Estimated by a model fitted to DFT

ML-estimated r²SCAN predicts that diffusion of As-site F via As vacancies in zinc-blende GaAs (F-43m) (singly positive) has a migration barrier of 2.51 eV.

ML-predicted r²SCAN predicts that Sr migration by the vacancy mechanism in SiC (P63mc) (4H, on C's site, paired with a vacancy of C, charge +2) has a migration barrier of 4.75 eV.

surrogate r²SCAN predicts that Ga migration by the interstitial mechanism in MgO (Fm-3m) (rock-salt, charge -1) has a migration barrier of 0.86 eV.

ML-estimated HSE gives Co migration by the interstitial mechanism in Sc2O3 (Ia-3) (bixbyite, charge +3) a migration barrier of 2.1 eV.

estimated HSE predicts that diffusion of O-site I via O vacancies in monoclinic ZrO$_{2}$ (P2$_{1}$/c) (singly positive) has a migration barrier of 2.93 eV.